Estimates, from a fitted model

For each compound: ML-estimated total thermal conductivity [W/(m K)]; ML-estimated bulk modulus [gigapascals]; ML-estimated Debye temperature [K]
TiRuSb₀.₈Sn₀.₂ 4.66 150 312
CaV₀.₉W₀.₁O₃ 2.45 173 596
YTlF₄ 1.46 57 253
Ca₀.₆₂Sr₀.₃₈F₂ 4.05 75 438
TmZnNi 23.8 90 259
Sm₄CrSiAg₆O₁₄ 1.10 109 300
Ba₄GeP₄ 1.13 39.7 237
PClO 3.23 9.6 197